Estimates, from a fitted model

Columns: ML-estimated average atomic volume [Å³]; ML-estimated Debye temperature [kelvin]; ML-estimated polycrystalline bulk modulus [GPa]
Zr6CuAs2, 19.69 340 122
LiSb5, 27.8 190 33.6
Ba5GeCl6O4, 24.8 230 42.3
BeLi2PO4F, 9.79 650 75
Zr3Mn3AgF20, 15.77 290 30.5
CuV2P3O12, 11.59 520 82
Yb5Mn4Al17Si6, 16.77 430 101
SGeAu0.9Ag0.1, 20.7 190 48.1
ZrH8C3N4O9, 10.29 320 18.4
BaErP2O8, 13.46 400 78
Nb3Si0.05Ga0.95 (Pm-3n), 17.17 290 189
MgSrB6H12O17, 8.71 480 46.2
Hg2Rb2BaO4, 22.6 170 35.2
BaC2S2As2, 24.0 180 18.5
NbKO6S, 14.88 350 37.0
BaBrH6O5P2S, 13.70 260 23.1
SiPF3, 16.65 240 12.0
MnLi2GeTe4, 28.7 180 27.8
Sr0.7Ba0.3MnO3, 12.20 460 122
CrSrYO4, 12.67 530 147
LiMnHSe0.3S0.7O5, 10.88 400 50
Ca2ZnMoO6, 11.66 470 141
FeCa2N3, 13.88 470 102
Yb0.9Er0.1Pd2, 17.76 220 132